Machine-learning estimates for known or invented materials

## In4Sb3AsS16 [C2/m]
ML-r²SCAN+rVV10 results
bulk elastic modulus: 32.7 GPa

## GaYS4 [Pm]
ML-r²SCAN+rVV10 results
bulk elastic modulus: 40.5 GPa

## Y2In2Ni15Ge8C [I4/mmm]
ML-DFT (r2SCAN) results
bulk elastic modulus: 157 GPa

## Y4PdPt3 [Pm]
ML-DFT (r2SCAN) results
bulk elastic modulus: 106 GPa

## Y6Tl3Cr4Hg6 [P-3m1]
ML-r²SCAN+rVV10 results
bulk elastic modulus: 73 GPa

## Tb2CdGeSe4S2 [C2/c]
ML-DFT (r2SCAN) results
bulk elastic modulus: 54 GPa

## PuNi4Ge3 [P4/mmm]
ML-r²SCAN+rVV10 results
bulk elastic modulus: 144 GPa

## Hf4AuC2Bi [P-6m2]
ML-DFT (r2SCAN) results
bulk elastic modulus: 149 GPa

## Ca3PF3 [Pm-3m]
ML-DFT (r2SCAN) results
bulk elastic modulus: 68 GPa

## La3N2Cl3 [Cmcm]
ML-r²SCAN+rVV10 results
bulk elastic modulus: 51.8 GPa

## HgGe2O5 [C2/c]
ML-DFT (r2SCAN) results
bulk elastic modulus: 155 GPa

## Ba3NF3 [Pm-3m]
ML-DFT (r2SCAN) results
bulk elastic modulus: 59 GPa